Surrogate-model predictions

## Al(111) deposited on YTaO4(−111) (M′-fergusonite type)
ML-predicted r2SCAN+rVV10 results
remark: this method failed a lab check: a work of adhesion's change between two substrates
work of separation: 0.9 J/m²

## V8N(100) (P42/mnm) covered by TiSi2(021) (Cmcm)
ML-predicted r2SCAN+rVV10 results
work of separation: 4.58 J/m²

## GaAs(100) (F-43m) covered by Co2MnSi(110) (Fm-3m)
ML-predicted r2SCAN+rVV10 results
remark: this method failed a lab check: work of separation
work of separation: 2.31 J/m²

## CaCd2P2(0001) (P-3m1) covered by Pd(111) (Fm-3m)
ML-predicted r2SCAN+rVV10 results
remark: this method failed a lab check: work of separation
work of separation: 2.19 J/m²

## Sr(001) deposited on Sn-terminated Ti2SnC(0001) (211 MAX type)
ML-predicted r2SCAN+rVV10 results
remark: this method has passed no lab check, and failed one on pairs that react
work of separation: 1.83 J/m²

## Au(111) (Fm-3m) covered by YbHg(111) (Pm-3m)
ML-predicted r2SCAN+rVV10 results
work of separation: 2.27 J/m²

## Ga(010) deposited on NaTaO3(010) (orthorhombic perovskite type)
ML-predicted r2SCAN+rVV10 results
remark: this method failed a lab check: a work of adhesion's change between two substrates
work of separation: 0.54 J/m²

## TiSi2(001) (Fddd) covered by Mo2GaC(0001) (P63/mmc)
ML-predicted r2SCAN+rVV10 results
work of separation: 4.79 J/m²

## SnF4(001) (I4/mmm) covered by HfN(100) (Fm-3m)
ML-predicted r2SCAN+rVV10 results
remark: this method failed a lab check: work of separation
work of separation: 2.33 J/m²

## P6/mmm AlB2(0001) on F-43m ZnTe(100)
ML-predicted r2SCAN+rVV10 results
remark: this method failed a lab check: work of separation
work of separation: 0.55 J/m²

## TiB2(10-11) (P6/mmm) covered by VN(100) (Fm-3m)
ML-predicted r2SCAN+rVV10 results
work of separation: 2.41 J/m²

## KI(110) (Fm-3m) covered by NbGa3(112) (I4/mmm)
ML-predicted r2SCAN+rVV10 results
remark: this method failed a lab check: work of separation
work of separation: 0.42 J/m²